Machine-learning estimates for real and hypothetical materials (not first-principles results).

Calculations on a neutral vacant zinc site in ZnMgTh₂Sb₂ (P6̄m2, no. 187) (under zinc-rich conditions) with ML-r²SCAN+rVV10 yield an energy of formation of 0.88 eV.
With ML-r2SCAN, we obtain for a neutral vacant copper site in InTiCu₂ (P4₂/mcm, no. 132) (under copper-rich conditions) an energy of formation of 0.56 eV.
Calculations on a neutral vacant oxygen site in VTi₃O₆ (Pc, no. 7) (under oxygen-rich conditions) with ML-r2SCAN yield an energy of formation of 5.97 eV.
With ML-r2SCAN, we obtain for a neutral vacant vanadium site in SrV₂O₄ (I4₁/a, no. 88) (under vanadium-rich conditions) an energy of formation of 3.47 eV.
Calculations on a neutral vacant silicon site in IrScSi₃ (P6₃, no. 173) (under silicon-rich conditions) with ML-r2SCAN yield an energy of formation of 0.85 eV.
With ML-r2SCAN, we obtain for a neutral Ir vacancy in Ir3Ru (P-6m2) (Ir-rich) an energy of formation of 1.42 eV.
With ML-r2SCAN, we obtain for a neutral vacant lanthanum site in Cu₂₃Ga₂La₁₀P₃ (P1̄, no. 2) (under lanthanum-rich conditions) an energy of formation of 2.87 eV.
Calculations on a neutral vacant titanium site in Rh₇Ti₆In₂ (P3̄m1, no. 164) (under titanium-rich conditions) with ML-r2SCAN yield an energy of formation of 1.34 eV.
With ML-r2SCAN, we obtain for a neutral vacant nitrogen site in FeMn₂N₃ (Cmcm, no. 63) (under nitrogen-rich conditions) an energy of formation of 0.83 eV.
Calculations on a neutral vacant nitrogen site in Ti₁₅ScN₁₈ (R3m, no. 160) (under nitrogen-rich conditions) with ML-r2SCAN yield an energy of formation of 1.76 eV.
With ML-r2SCAN, we obtain for a neutral vacant rhodium site in RhIr (Pmma, no. 51) (under rhodium-rich conditions) an energy of formation of 1.86 eV.
With ML-r2SCAN, we obtain for a neutral Li vacancy in Li3FeSi2O7 (P21) (Li-rich) an energy of formation of 5.49 eV.
With ML-r2SCAN, we obtain for a neutral N vacancy in Y2Sc3Ti3N8 (R-3m) (N-rich) an energy of formation of 3.46 eV.
With ML-r2SCAN, we obtain for a neutral O vacancy in ScBiO3 (R3c) (O-rich) an energy of formation of 4.77 eV.
With ML-r2SCAN, we obtain for a neutral vacant nitrogen site in MgPN₂ (Pnma, no. 62) (under nitrogen-rich conditions) an energy of formation of 3.18 eV.
With ML-r²SCAN+rVV10, we obtain for a neutral vacant copper site in HgCu₂GeSSe₃ (Cm, no. 8) (under copper-rich conditions) an energy of formation of 0.26 eV.
Calculations on a neutral vacant bismuth site in BiRu₃Ta₂ (P4/mmm, no. 123) (under bismuth-rich conditions) with ML-r2SCAN yield an energy of formation of 0.32 eV.
With ML-r2SCAN, we obtain for a neutral vacant tin site in SnInSc₂ (P4/mmm, no. 123) (under tin-rich conditions) an energy of formation of 1.88 eV.
Calculations on a neutral Rh vacancy in YRh3 (P63/mmc) (Rh-rich) with ML-r2SCAN yield an energy of formation of 1.20 eV.
Calculations on a neutral vacant indium site in In₂Zn₃TlTe₃ (Cm, no. 8) (under indium-rich conditions) with ML-r2SCAN yield an energy of formation of 0.24 eV.
With ML-r²SCAN+rVV10, we obtain for a neutral vacant tellurium site in BeCd₃Te₄ (I4̄2m, no. 121) (under tellurium-rich conditions) an energy of formation of 2.61 eV.
With ML-r2SCAN, we obtain for a neutral vacant oxygen site in Be₆SiO₈ (Cmc2₁, no. 36) (under oxygen-rich conditions) an energy of formation of 7.16 eV.
With ML-r2SCAN, we obtain for a neutral vacant platinum site in PtCaSr₃ (P6₃22, no. 182) (under platinum-rich conditions) an energy of formation of 2.53 eV.
With ML-r2SCAN, we obtain for a neutral vacant oxygen site in RuMn₁₅Li₂N₁₂O₆ (P2₁/m, no. 11) (under oxygen-rich conditions) an energy of formation of 3.26 eV.